Surrogate-model predictions

formula	space group	case	functional	remark	result
HfSiO4	I41/amd	Na on Hf's site next to a vacancy of Hf	estimated hybrid DFT (HSE06)	-	binding energy (positive if they attract) (Na_Hf(-1) + v_Hf(+1) → Na_Hf–v_Hf(0)) 1.59 eV
cubic scandium sesquioxide	-	Te on the O site paired with Ge on the Sc site	ML-hybrid DFT (HSE06)	-	binding energy (positive if they attract) (Ge_Sc(-3) + Te_O(0) → Ge_Sc–Te_O(-3)) 1.38 eV
wurtzite zinc monoxide	P6₃mc, No. 186	vacancy on the Zn sublattice paired with Ag on the Zn site	surrogate hybrid DFT (HSE06)	-	binding energy (positive if they attract) (Ag_Zn(0) + v_Zn(0) → Ag_Zn–v_Zn(0)) 0.8 eV
beta-trisilicon tetranitride	P6₃/m, No. 176	Be interstitial defect paired with Hf on the Si site	estimated hybrid DFT (HSE06)	-	binding energy (positive if they attract) (Fermi level at mid-gap) 0.46 eV
ferroelectric orthorhombic hafnium(IV) oxide	-	S on the O site paired with F on the O site	ML-estimated hybrid DFT (HSE06)	-	binding energy (positive if they attract) (between neutral defects) 0.3 eV
monoclinic ZrO2	P21/c	Na on Zr's site next to a vacancy of Zr	surrogate hybrid DFT (HSE06)	shallow levels aren't counted	transition level above valence band (0/-1) 0.7 eV
WS2	P63/mmc	P migration by the interstitial mechanism, bulk 2H, charge -1	surrogate DFT (r2SCAN)	-	migration barrier 1.08 eV
ceria (ceric oxide)	Fm-3m, No. 225	vacancy on the O sublattice paired with B on the Ce site	ML-predicted hybrid DFT (HSE06)	-	binding energy (positive if they attract) (B_Ce(-1) + v_O(+2) → B_Ce–v_O(+1)) 1.08 eV
hexagonal boron nitride	-	Srᵢ diffusion, charge state +2	ML-hybrid DFT (HSE06)	-	migration barrier 0.5 eV
wurtzite GaN	P63mc	P on Ga's site next to Sn on Ga's site	estimated hybrid DFT (HSE06)	-	binding energy (positive if they attract) (Fermi level at the valence band's top) -0.89 eV
fluorite-type nickel disilicide	-	Fᵢ diffusion	ML-estimated DFT (r2SCAN)	-	migration barrier 0.64 eV
alpha-tin(II) oxide	P4/nmm, No. 129	Sn on the O site paired with Si on the Sn site	ML-predicted hybrid DFT (HSE06)	-	binding energy (positive if they attract) (between neutral defects) 0.94 eV
ordered crystalline indium gallium zinc oxide	-	Taᵢ diffusion, charge state +3	ML-estimated DFT (r2SCAN)	-	migration barrier 1.13 eV
rhombohedral lithium metatantalate	-	Nᵢ diffusion, charge state -1	estimated DFT (r2SCAN)	-	migration barrier 0.92 eV
hafnium zirconate (HfZrO₄)	Pc, No. 7	Sc on the Hf site paired with Cd on the Hf site, an ordered alloy	ML-hybrid DFT (HSE06)	shallow levels aren't counted	transition level below conduction band (+1/0) 5.02 eV
zinc-blende ZnTe	-	Mnᵢ diffusion, charge state 0	ML-DFT (r2SCAN)	-	migration barrier 0.45 eV
alpha-quartz silicon(IV) oxide	-	vacancy on the O sublattice paired with Lu on the Si site	ML-predicted hybrid DFT (HSE06)	-	binding energy (positive if they attract) (Lu_Si(-1) + v_O(0) → Lu_Si–v_O(-1)) 0.7 eV
2H-moly disulfide	P6₃/mmc, No. 194	C interstitial defect paired with Ca on the Mo site	ML-hybrid DFT (HSE06)	-	binding energy (positive if they attract) (between neutral defects) 2.91 eV
zircon (ZrSiO₄)	-	Fe interstitial defect paired with Ti on the Si site	estimated hybrid DFT (HSE06)	shallow levels aren't counted	transition level above valence band (-1/-2) 6.15 eV
rhombohedral lanthanum aluminium oxide	-	Hfᵢ diffusion, charge state +4	ML-DFT (r2SCAN)	-	migration barrier 2.74 eV
alpha-aluminum(III) oxide	-	Li interstitial defect paired with Sc on the Al site	estimated hybrid DFT (HSE06)	-	binding energy (positive if they attract) (Fermi level at the valence band's top) -0.11 eV
monoclinic gallium sesquioxide	-	Ni interstitial defect paired with a N interstitial defect	estimated hybrid DFT (HSE06)	shallow levels aren't counted	transition level above valence band (0/-1) 3.76 eV
anatase (titanium(IV) oxide)	-	Ni interstitial defect paired with a Fe interstitial defect	surrogate hybrid DFT (HSE06)	shallow levels aren't counted	transition level above valence band (+5/+4) 1.31 eV
zinc-blende SiGe	-	N interstitial defect paired with As on the Si site, an ordered alloy	surrogate hybrid DFT (HSE06)	-	binding energy (positive if they attract) (As_Si(+1) + N_i(0) → As_Si–N_i(+1)) 0.14 eV